Estimates for ideal, clean interfaces

## P42/mnm MoO2(001) on P3121 GeO2(10-11)
ML-estimated r2SCAN+rVV10 results
remark: this method failed a lab check: work of separation
interface separation energy: 2.29 J m⁻²

## orthorhombic Ba2ZnAs2(010)/tetragonal ZnF2(110)
ML-estimated r2SCAN+rVV10 results
interface separation energy: 0.9 J m⁻²

## Sc(0001) on B-ended VB2(0001) (aluminium diboride structure)
ML-estimated r2SCAN+rVV10 results
remark: this method has passed no lab check, and failed one on pairs that react
work of interfacial separation per unit area: 5.77 J m⁻²

## hexagonal Ta5N6(0001)/orthorhombic Fe3C(010)
ML-estimated r2SCAN+rVV10 results
interface separation energy: 3.3 J m⁻²

## cubic AlAs(100)/rhombohedral RbLaS2(10-14)
ML-estimated r2SCAN+rVV10 results
interface separation energy: 0.81 J m⁻²

## cubic TiC(100)/cubic ScPt(111)
ML-estimated r2SCAN+rVV10 results
interface separation energy: 2.34 J m⁻²

## P-6m2 WC(10-10) on R-3m CdCN2(01-12)
ML-estimated r2SCAN+rVV10 results
remark: this method failed a lab check: work of separation
interface separation energy: 1.12 J m⁻²

## hexagonal ZrB2(11-20)/cubic ScAl3(100)
ML-estimated r2SCAN+rVV10 results
interface separation energy: 3.21 J m⁻²